ML-r2SCAN+rVV10 with HSE06 band edges predicts that the ML SnSe2/Ti3C2Cl2 interface (remark: this method failed a lab check) has an n-type SBH of 0.19 eV.
ML-r2SCAN+rVV10 with HSE06 band edges predicts that the ML HfS2/CoSi2(111) interface (remark: this method failed a lab check) has an n-type SBH of 0.37 eV.
ML-r2SCAN+rVV10 with HSE06 band edges gives the ML ZrSe2/VSe2 interface (remark: this method failed a lab check) an n-type SBH of 0.36 eV.
ML-r2SCAN+rVV10 with HSE06 band edges gives monolayer SnO on V(110) (remark: this method failed a lab check) an n-type SBH of 1.65 eV.
ML-r2SCAN+rVV10 with HSE06 band edges predicts that the ML WSe2/TaS2 interface (remark: this method failed a lab check) has an n-type SBH of 1.94 eV.
ML-r2SCAN+rVV10 with HSE06 band edges gives the ML HfS2/Sn(101) interface (remark: this method failed a lab check) an n-type SBH of 0.28 eV.
ML-r2SCAN+rVV10 with HSE06 band edges gives the ML α-In2Se3 (octahedral In down)/Al(100) interface (remark: this method failed a lab check) an n-type SBH of -0.01 eV.
ML-r2SCAN+rVV10 with HSE06 band edges gives monolayer MoS2 on Nb(110) (remark: this method failed a lab check) an n-type SBH of 0.80 eV.